Predictions of a model fitted to DFT for real and hypothetical materials (not calculations):

ML-r2SCAN+rVV10 with HSE06 band edges run on F-43m BeS(100) contacted by Fm-3m Ag(111) (remark: this method failed a lab check) finished: electron injection barrier = 2.03 eV
ML-r2SCAN+rVV10 with HSE06 band edges run on Fm-3m KF(100) contacted by Ccce AuSn4(010) (remark: this method failed a lab check) finished: electron injection barrier = 3.79 eV
ML-r2SCAN+rVV10 with HSE06 band edges run on P-3m1 PtTe2(0001) on C2/c Nb2O5(001) (remark: this method failed a lab check) finished: electron injection barrier = 0.28 eV
ML-r2SCAN+rVV10 with HSE06 band edges run on I4/m Ti5Se4(100) on P-6m2 GaSe(0001) (remark: this method failed a lab check) finished: electron injection barrier = 0.27 eV
ML-r2SCAN+rVV10 with HSE06 band edges run on P-4m2 InGaSb2(001) [zincblende (100)] contacted by P6_3/mmc Be(10-11) (remark: this method failed a lab check) finished: electron injection barrier = 0.14 eV
ML-r2SCAN+rVV10 with HSE06 band edges run on Pca2_1 HfO2(100) contacted by Fm-3m ScAs(100) (remark: this method failed a lab check) finished: electron injection barrier = 1.84 eV
ML-r2SCAN+rVV10 with HSE06 band edges run on P-43m Cu3VSe4(110) contacted by Cmcm ZrSi2(010) (remark: this method failed a lab check) finished: electron injection barrier = 0.63 eV
ML-r2SCAN+rVV10 with HSE06 band edges run on P2/c InNbO4(010) contacted by P6_3/mmc AuSn(0001) (remark: this method failed a lab check) finished: electron injection barrier = 1.36 eV
ML-r2SCAN+rVV10 with HSE06 band edges run on P6_3/mmc Sc2O2S(0001) contacted by Fm-3m HfB12(100) (remark: this method failed a lab check) finished: electron injection barrier = 0.80 eV
ML-r2SCAN+rVV10 with HSE06 band edges run on Pm-3m LaCd(100) on C2/c Ta2O5(110) (remark: this method failed a lab check) finished: electron injection barrier = 0.34 eV
ML-r2SCAN+rVV10 with HSE06 band edges run on P4_2/nmc ZrO2(001) contacted by P4/mbm Nb3Si2(111) (remark: this method failed a lab check) finished: electron injection barrier = 1.14 eV
ML-r2SCAN+rVV10 with HSE06 band edges run on Cmcm ZrSi(010) on Imma Zn2SnO4(001) [spinel (100)] (remark: this method failed a lab check) finished: electron injection barrier = -0.04 eV
ML-r2SCAN+rVV10 with HSE06 band edges run on P-3m1 CaZn2As2(0001) contacted by P6_3/mmc Mg(0001) (remark: this method failed a lab check) finished: electron injection barrier = 0.85 eV
ML-r2SCAN+rVV10 with HSE06 band edges run on R-3m AgScO2(01-12) contacted by P6_3/mmc Mg(10-11) (remark: this method failed a lab check) finished: electron injection barrier = 0.84 eV
ML-r2SCAN+rVV10 with HSE06 band edges run on R-3 TiNa3O6(10-11) contacted by Im-3m Mo(110) (remark: this method failed a lab check) finished: electron injection barrier = 1.36 eV
ML-r2SCAN+rVV10 with HSE06 band edges run on Pmc2_1 AlInN2(100) [wurtzite (11-20)] contacted by P6_3/mmc V2AlC(0001) (remark: this method failed a lab check) finished: electron injection barrier = 0.19 eV
ML-r2SCAN+rVV10 with HSE06 band edges run on Fm-3m Rh(110) on Fm-3m LiBr(100), fit 3 (remark: this method failed a lab check) finished: electron injection barrier = 2.94 eV
ML-r2SCAN+rVV10 with HSE06 band edges run on P21/m Nb2Se3(10-1) on R-3m Sr3P2O8(0001) (remark: this method failed a lab check) finished: electron injection barrier = 5.58 eV
ML-r2SCAN+rVV10 with HSE06 band edges run on R3m GeTe(11-20) contacted by Fm-3m NiSi2(111) (remark: this method failed a lab check) finished: electron injection barrier = 0.64 eV
ML-r2SCAN+rVV10 with HSE06 band edges run on P6/mmm HfB2(0001) on Pnma GeS(100) (remark: this method failed a lab check) finished: electron injection barrier = 0.48 eV
ML-r2SCAN+rVV10 with HSE06 band edges run on Fd-3m C(111) contacted by Fd-3m HfMo2(111) (remark: this method failed a lab check) finished: electron injection barrier = 4.15 eV
ML-r2SCAN+rVV10 with HSE06 band edges run on Fm-3m CdF2(110) contacted by P6_3/mmc Ta2GaC(0001) (remark: this method failed a lab check) finished: electron injection barrier = 0.04 eV
ML-r2SCAN+rVV10 with HSE06 band edges run on Pmc2_1 InGaN2(010) [wurtzite (10-10)] contacted by P2_13 CoSi(100) (remark: this method failed a lab check) finished: electron injection barrier = 0.03 eV
ML-r2SCAN+rVV10 with HSE06 band edges run on Pnma BaSi2O5(100) contacted by P6_3/mmc Ti(10-10) (remark: this method failed a lab check) finished: electron injection barrier = 0.80 eV